| Compound | Symmetry | Method | Remark | Result |
|---|---|---|---|---|
| SnIn3Ga12 | P4/mmm | ML-r²SCAN | - | daylight through a 10 nm film 9.9 % |
| Ho2Mn2In2Ge2SeN | C2/m | ML-r²SCAN | 4f moments left out | size of the spin polarisation at Fermi level 0.6 % |